Surrogate-model predictions

Calculations on hexagonal NbB2 (11-20) on a delafossite PtCoO2 (0001) substrate with ML-predicted r2SCAN+rVV10 yield a W_sep of 6.2 J/m^2.
With ML-predicted r2SCAN+rVV10, we obtain for hexagonal GaN (11-20) on a rhombohedral BiAlO3 (11-20) substrate a W_sep of 1.9 J/m^2.
With ML-predicted r2SCAN+rVV10, we obtain for rhombohedral Y2C (0001) on a rhombohedral Ti8C5 (01-12) substrate a W_sep of 2.4 J/m^2.
Calculations on cubic TiRu (110) on a cuprite Cu2O (110) substrate with ML-predicted r2SCAN+rVV10 (remark: this method failed a lab check: work of separation) yield a W_sep of 3.1 J/m^2.
With ML-predicted r2SCAN+rVV10, we obtain for fluorite-type PtIn2 (111) on a hexagonal NiSb (10-10) substrate a W_sep of 1.5 J/m^2.
With ML-predicted r2SCAN+rVV10, we obtain for Pm-3m YbIn(111) on P63/mmc Tc(0001) a W_sep of 2.9 J/m^2.
Calculations on cubic PtSn2 (111) on a hexagonal TaSi2 (10-11) substrate with ML-predicted r2SCAN+rVV10 yield a W_sep of 1.8 J/m^2.
With ML-predicted r2SCAN+rVV10, we obtain for a film of Ti (0001) on SiC (110) (zinc blende type) (remark: this method failed its lab check) a W_sep of 4.7 J/m^2.
With ML-predicted r2SCAN+rVV10, we obtain for tetragonal W5Si3 (101) on a tetragonal Ti5Se4 (100) substrate a W_sep of 1.6 J/m^2.
Calculations on Im-3m Nb(110) on Pnma TiSi(210) with ML-predicted r2SCAN+rVV10 yield a W_sep of 3.7 J/m^2.
With ML-predicted r2SCAN+rVV10, we obtain for cubic Ti2C (111) on a hexagonal Si3N4 (10-10) substrate (remark: this method failed a lab check: work of separation) a W_sep of 4.4 J/m^2.
Calculations on cubic SnF3 (110) on a cubic PbS (110) substrate with ML-predicted r2SCAN+rVV10 yield a W_sep of 0.5 J/m^2.
With ML-predicted r2SCAN+rVV10, we obtain for tetragonal VNi3 (001) on a hexagonal ScAl3C3 (10-10) substrate (remark: this method failed a lab check: work of separation) a W_sep of 2.3 J/m^2.
Calculations on orthorhombic Zr3AlN (021) on an orthorhombic V3B4 (001) substrate with ML-predicted r2SCAN+rVV10 yield a W_sep of 4.6 J/m^2.
Calculations on tetragonal Hf3Si2 (110) on a L12 CuAu3 (100) substrate with ML-predicted r2SCAN+rVV10 yield a W_sep of 4.2 J/m^2.
Calculations on orthorhombic Pd3Te2 (010) on an orthorhombic LiC (011) substrate with ML-predicted r2SCAN+rVV10 (remark: this method failed a lab check: work of separation) yield a W_sep of 0.9 J/m^2.
Calculations on trigonal HfTe2 (0001) on a rhombohedral Ti5Al2C3 (0001) substrate with ML-predicted r2SCAN+rVV10 yield a W_sep of 1.9 J/m^2.
Calculations on orthorhombic SrNbO3 (010) on a L10 MnPt (001) substrate with ML-predicted r2SCAN+rVV10 yield a W_sep of 3.4 J/m^2.
Calculations on rhombohedral B13C2 (01-12) on an orthorhombic Cr3C2 (001) substrate with ML-predicted r2SCAN+rVV10 yield a W_sep of 5.3 J/m^2.
With ML-predicted r2SCAN+rVV10, we obtain for orthorhombic Ge2ON2 (010) on a hexagonal ZnO (10-10) substrate a W_sep of 2.6 J/m^2.
Calculations on tetragonal HfH2 (101) on a tetragonal TaP (101) substrate with ML-predicted r2SCAN+rVV10 yield a W_sep of 3 J/m^2.
With ML-predicted r2SCAN+rVV10, we obtain for Fm-3m Au(100) on Fm-3m Th(100) a W_sep of 3.2 J/m^2.
Calculations on hexagonal Nb2AlC (10-10) on an orthorhombic KAuO2 (011) substrate with ML-predicted r2SCAN+rVV10 (remark: this method failed a lab check: work of separation) yield a W_sep of 2.3 J/m^2.
With ML-predicted r2SCAN+rVV10, we obtain for rhombohedral NiS (11-20) on a tetragonal Hf2Ge (112) substrate a W_sep of 3.8 J/m^2.